Machine-learning estimates, not calculations

{"formula": "monoclinic HfO2", "sg": "P21/c", "case": "B on Hf's site next to Sn on Hf's site", "xc": "ML-estimated HSE", "remark": "shallow levels aren't counted", "(-/3-) thermodynamic transition level above the valence band edge [eV]": 4.4}